ML-r²SCAN+rVV10 with HSE06 band edges gives a hexagonal VP(10-10)/mullite-type Bi₂Al₄O₉(100) Schottky contact, fit 2 (remark: this method failed a lab check) an electron barrier height of 2.65 eV. ML-r²SCAN+rVV10 predicts that melt-quenched amorphous Ba–Ta–Al–O (19.7 at.% Ba, 11.4 at.% Ta, 8.3 at.% Al and 60.6 at.% O) (remark: a learned potential made the glass) has a density of 5.79 g/cm³. ML-r2SCAN meta-GGA predicts that GaSb(110) covered by InBi has a γ_int of 0.36 J/m2. ML-r2SCAN meta-GGA gives SrTi₂O₅ (#63) a low-frequency dielectric constant of 35.9. ML-HSE06 hybrid DFT predicts that Au₃BiSe₄ (#25) has a predicted energy gap of 0.00 eV. ML-r²SCAN with HSE06's shift predicts that amorphous Na27In48S25 (remark: a learned potential made the glass; this method failed a lab check) has a predicted Tauc band gap of 0.95 eV. ML-r2SCAN meta-GGA predicts that MgW2Si6 (C222) has an ω_p of 2.10 eV. ML-r2SCAN meta-GGA predicts that a MnRe/a-ZrO₂ gate stack, with 4.5 O/nm² at the interface (remark: a learned potential made the glass; this method failed a lab check) has an EWF of 4.48 eV. an ML model of a dielectric-dependent hybrid + SOC gives the NaSbO₃–NaSb₀.₅Ta₀.₅O₃ heterointerface grown on KTaO₃(001) (remark: this method failed a lab check) a valence band offset ΔE_v (positive if lower in NaTa₀.₅Sb₀.₅O₃) of -0.05 eV. ML-r²SCAN with HSE06 band edges predicts that Li on Sr's site in Sr2(NO3)(ONa)3 (P-62m) (remark: further charges may be stable) has an ε(0/−) − E_v of 1.69 eV. an ML model of a dielectric-dependent hybrid + SOC predicts that the β-Ga₀.₅Al₁.₅O₃–β-In₀.₂₅Al₀.₇₅GaO₃ heterointerface grown on β-In₀.₂₅Ga₁.₇₅O₃(010) (remark: this method failed a lab check) has a conduction band offset ΔE_c (positive if lower in β-Al₁.₅Ga₀.₅O₃) of -0.88 eV. ML-r2SCAN meta-GGA predicts that K₂CdZrO₄(011) (#10) (from the bulk band edges) has an IP of 3.75 eV. ML-r2SCAN meta-GGA gives CsMnGa₃ (#119) a predicted energy gap of 0.00 eV. ML-r²SCAN+rVV10 gives YbAgBi (#186) an enthalpy of formation of -0.58 eV atom⁻¹. ML-r2SCAN meta-GGA predicts that RhAuZn₂(0001) (#164) has a work function Φ of 4.68 eV. ML-r2SCAN meta-GGA predicts that Mg₃AlN₃ (#63) has an electron effective mass of 0.261 m_e. ML-HSE06 hybrid DFT gives CuAs₂(010) (#14) (from the bulk band edges) an IP of 5.03 eV. ML-r2SCAN meta-GGA gives Sr₂CaSbBrO₅ (#164) an electron effective mass of 0.43 m_e. ML-r²SCAN+rVV10 predicts that a neutral vacant S site (VS) in ordered BaZn₀.₂₅Cd₀.₇₅S₂ (#141) (sulfur chemical potential at its upper limit) has an E_form of 2.55 eV. ML-r²SCAN+rVV10 with HSE06 band edges gives the thortveitite-type Y₂Si₂O₇(110)–Cu₃Au(111) interface an electron barrier height of 2.74 eV. ML-r²SCAN+rVV10 with HSE06 band edges gives a NaCl-type ThP(100)/cubic TiPtGe(100) Schottky contact (remark: this method failed a lab check) an electron barrier height of 0.95 eV. ML-DD-RSH-CAM predicts that N on Mo's site in ZnMoN2 (R3m) (remark: further charges may be stable) has an ε(+/0) − E_v of 0.07 eV. ML-r2SCAN meta-GGA gives LaGaN₂ (#33) an optical dielectric constant calculated with r2SCAN of 6.77. ML-r²SCAN+rVV10 with HSE06 band edges predicts that C2/m Ni3Sn4(001) on Pmc21 AlGaN2(100) [wurtzite (11-20)] (remark: this method failed a lab check) has an electron barrier height of 2.01 eV.